Values estimated by a neural network (not first-principles results)

[ML-DFT (r2SCAN)] HfEuO₃Cl [C2/m], (311̄) slab: ionization energy = 6.5 eV
[ML-DFT (r2SCAN)] Mn₃CdS₄ [P4̄3m], (110) slab: ionization energy = 5.9 eV
[ML-DFT (r2SCAN)] C₄H₁₂AgNS₅ [Cc], (111) slab: ionization energy = 4.9 eV
[ML-DFT (r2SCAN)] Ag₂MgGeS₄ [I222], (010) slab: ionization energy = 5.8 eV
[ML-DFT (r2SCAN)] SiS₂ [P2₁/c], (100) slab: ionization energy = 6.8 eV
[ML-DFT (r2SCAN)] AgInSr₂B₄S₁₀ [Pnma], (100) slab: ionization energy = 5.6 eV
[ML-r²SCAN+rVV10] ScSeCl [Pmmn], (001) slab: ionization energy = 6.6 eV
[ML-DFT (r2SCAN)] BeB₂C₂ [Pmmn], (010) slab: ionization energy = 3.7 eV
[ML-r²SCAN+rVV10] LaOCl [R-3m], (0001) surface: ionization energy = 7.7 eV
[ML-r²SCAN+rVV10] InCaCsS₃ [Cmcm], (112) slab: ionization energy = 5.1 eV
[ML-DFT (r2SCAN)] MoGeSiP6 [P1], (101) surface: ionization energy = 5.2 eV
[ML-DFT (r2SCAN)] Cs3YSc2O6 [P63/mcm], (0001) surface: ionization energy = 1.6 eV
[ML-DFT (r2SCAN)] AlLiTeO₅ [P1̄], (100) slab: ionization energy = 7.1 eV
[ML-r²SCAN+rVV10] Sr₃Te₄O₁₁ [P1̄], (011̄) slab: ionization energy = 5.7 eV
[ML-r²SCAN+U+rVV10] NiGdKO₃ [Cmcm], (130) slab: ionization energy = 3.9 eV
[ML-DFT (r2SCAN)] BeCN₂ [I4̄m2], (112) slab: ionization energy = 6.0 eV